{"compound": "AgCuZnSiTe4", "space_group": "I-4", "system": "Ge on Si's site, in the growth that favours it most", "method": "ML-r2SCAN+rVV10 with HSE06 band edges", "remark": "further charges may be stable", "formation energy with the Fermi level at midgap [eV]": 0.2}